Estimated by a model fitted to DFT

Rh2P(100) (Fm-3m) on MgO(100) (Fm-3m)
functional: ML-r2SCAN+rVV10
remark: this method failed a lab check: work of separation
W_sep: 1.44 J/m^2

Fm-3m HfC(100) on I4/mmm Ba2ZnN2(001)
functional: ML-r2SCAN+rVV10
remark: this method failed a lab check: work of separation
W_sep: 0.86 J/m^2